# Surrogate-model predictions for real and hypothetical materials

Calculations on rhombohedral KLaO2(10-14) covered by hexagonal Ti(0001) with ML-r2SCAN+rVV10 with HSE06 band edges (remark: this method failed a lab check) yield a hole barrier of 4.32 eV.
With ML-r2SCAN+rVV10 with HSE06 band edges, we obtain for tetragonal Ag2BaGeS4(001) covered by monoclinic TaSb2(10-1) (remark: this method failed a lab check) a hole barrier of 0.65 eV.
With ML-r2SCAN+rVV10 with HSE06 band edges, we obtain for Fm-3m Cu(100) on I4/mmm CsAuCl3(112) (remark: this method failed a lab check) a hole barrier of 0.77 eV.
With ML-r2SCAN+rVV10 with HSE06 band edges, we obtain for rhombohedral GeSb2Te4(0001) covered by orthorhombic TaB(010) (remark: this method failed a lab check) a hole barrier of 0.30 eV.